Properties predicted by machine learning

ML-r2SCAN+rVV10 with HSE06 band edges run on Pna21 ZnSiN2(100) on Pnma Ba3GeO(010) finished: barrier height for holes going from ZnSiN2 to Ba3GeO = -2.9 eV
ML-r2SCAN+rVV10 with HSE06 band edges run on cubic GaN(100)/trigonal Te(10-10) heterojunction finished: barrier height for holes going from GaN to Te = -2.2 eV
ML-r2SCAN+rVV10 with HSE06 band edges run on R-3m RbSmO2(0001) on P4/nmm WO3(001) (remark: 4f levels left out) finished: barrier height for holes going from RbSmO2 to WO3 = 1.6 eV
ML-r2SCAN+rVV10 with HSE06 band edges run on trigonal Si3N4(10-10)/rhombohedral AgInO2(01-12) heterojunction finished: barrier height for holes going from Si3N4 to AgInO2 = 0.1 eV
ML-r2SCAN+rVV10 with HSE06 band edges run on triclinic CaGe2O5(010)/rhombohedral RbSmO2(0001) heterojunction (remark: 4f levels left out) finished: barrier height for holes going from CaGe2O5 to RbSmO2 = -3.7 eV
ML-r2SCAN+rVV10 with HSE06 band edges run on cubic TiCoSb(110)/rock-salt CdO(100) heterojunction finished: barrier height for holes going from TiCoSb to CdO = 1.5 eV
ML-r2SCAN+rVV10 with HSE06 band edges run on orthorhombic CoAsS(120)/tetragonal HfO2(100) heterojunction finished: barrier height for holes going from CoAsS to HfO2 = 2.1 eV
ML-r2SCAN+rVV10 with HSE06 band edges run on monoclinic HfS3(001)/trigonal CaMg2As2(0001) heterojunction finished: barrier height for holes going from HfS3 to CaMg2As2 = -1.6 eV
ML-r2SCAN+rVV10 with HSE06 band edges run on cubic InP(110)/tetragonal WO3(001) heterojunction finished: barrier height for holes going from InP to WO3 = 1.8 eV
ML-r2SCAN+rVV10 with HSE06 band edges run on I4/mmm Ca4As2O(001) on Pnma Sb2Se3(100) finished: barrier height for holes going from Ca4As2O to Sb2Se3 = 0.9 eV
ML-r2SCAN+rVV10 with HSE06 band edges run on cuprite Cu2O(111)/orthorhombic Sr2Si(100) heterojunction finished: barrier height for holes going from Cu2O to Sr2Si = -1.0 eV
ML-r2SCAN+rVV10 with HSE06 band edges run on Pa-3 SrN2O6(110) on Pm-3m BaSnO3(100) finished: barrier height for holes going from SrN2O6 to BaSnO3 = -1.7 eV
ML-r2SCAN+rVV10 with HSE06 band edges run on tetragonal ZnSnP2(100)/orthorhombic YF3(010) heterojunction finished: barrier height for holes going from ZnSnP2 to YF3 = 5.4 eV
ML-r2SCAN+rVV10 with HSE06 band edges run on rhombohedral LaAlO3(01-12)/tetragonal AlInP2(100) [zincblende (110)] heterojunction finished: barrier height for holes going from LaAlO3 to AlInP2 = -2.1 eV
ML-r2SCAN+rVV10 with HSE06 band edges run on antifluorite K2Te(110)/orthorhombic Ta3N5(001) heterojunction finished: barrier height for holes going from K2Te to Ta3N5 = 0.3 eV
ML-r2SCAN+rVV10 with HSE06 band edges run on tetragonal AgAlS2(101)/rock-salt MgO(100) heterojunction finished: barrier height for holes going from AgAlS2 to MgO = 1.6 eV
ML-r2SCAN+rVV10 with HSE06 band edges run on Pnma BaI2(001) on R-3c InF3(0001) finished: barrier height for holes going from BaI2 to InF3 = 4.5 eV
ML-r2SCAN+rVV10 with HSE06 band edges run on cubic MgSe(100)/tetragonal ZnGa2Te4(100) heterojunction finished: barrier height for holes going from MgSe to ZnGa2Te4 = 0.4 eV
ML-r2SCAN+rVV10 with HSE06 band edges run on perovskite GdGaO3(110)/cubic Si(111) heterojunction, lattice match 3 (remark: 4f levels left out) finished: barrier height for holes going from GdGaO3 to Si = -3.6 eV
ML-r2SCAN+rVV10 with HSE06 band edges run on P-3m1 MgCl2(0001) on Pna21 ZnGeN2(100) finished: barrier height for holes going from MgCl2 to ZnGeN2 = -2.4 eV
ML-r2SCAN+rVV10 with HSE06 band edges run on β-BeO2H2(001)/rhombohedral Al2O3(01-12) heterojunction finished: barrier height for holes going from BeO2H2 to Al2O3 = -0.9 eV
ML-r2SCAN+rVV10 with HSE06 band edges run on P-3m1 SrMg2As2(0001) on Pm-3m SrTiO3(100) finished: barrier height for holes going from SrMg2As2 to SrTiO3 = 2.9 eV
ML-r2SCAN+rVV10 with HSE06 band edges run on tetragonal LaOCl(001)/trigonal Nd2O2Se(01-11) heterojunction (remark: 4f levels left out) finished: barrier height for holes going from LaOCl to Nd2O2Se = -2.5 eV
ML-r2SCAN+rVV10 with HSE06 band edges run on orthorhombic GeAsSe(001)/cubic GeTe(100) heterojunction finished: barrier height for holes going from GeAsSe to GeTe = -1.7 eV
ML-r2SCAN+rVV10 with HSE06 band edges run on R3m InSe(0001) on I-42d AgGaTe2(110) finished: barrier height for holes going from InSe to AgGaTe2 = -0.4 eV
ML-r2SCAN+rVV10 with HSE06 band edges run on cubic Rb2Te(111)/cubic Cu3NbSe4(110) heterojunction, lattice match 2 finished: barrier height for holes going from Rb2Te to Cu3NbSe4 = 0.5 eV
ML-r2SCAN+rVV10 with HSE06 band edges run on monoclinic Bi2In4S9(001)/pyrochlore La2Sn2O7(100) heterojunction finished: barrier height for holes going from Bi2In4S9 to La2Sn2O7 = 1.4 eV
ML-r2SCAN+rVV10 with HSE06 band edges run on P-4m2 Si3Ge(112) [diamond structure (110)] on Fm-3m CaS(100) finished: barrier height for holes going from Si3Ge to CaS = 2.1 eV
ML-r2SCAN+rVV10 with HSE06 band edges run on spinel ZnRh2O4(110)/tetragonal ZnF2(100) heterojunction finished: barrier height for holes going from ZnRh2O4 to ZnF2 = 3.2 eV
ML-r2SCAN+rVV10 with HSE06 band edges run on tetragonal Nd2O2Te(101)/cubic Ge(111) heterojunction (remark: 4f levels left out) finished: barrier height for holes going from Nd2O2Te to Ge = -0.3 eV
ML-r2SCAN+rVV10 with HSE06 band edges run on rhombohedral FeBO3(0001)/SiO2(101) (P4_12_12) heterojunction finished: barrier height for holes going from FeBO3 to SiO2 = 0.6 eV
ML-r2SCAN+rVV10 with HSE06 band edges run on paraelectric BaAl2O4(0001)/zircon-type NbBO4(100) heterojunction finished: barrier height for holes going from BaAl2O4 to NbBO4 = 0.3 eV